Predictions of a model fitted to DFT for possibly hypothetical materials:

CeLi2S5Sr2 [C2/m, No. 12] by ML-r²SCAN shifted to the HSE06 gap => 589 nm refractive index 2.4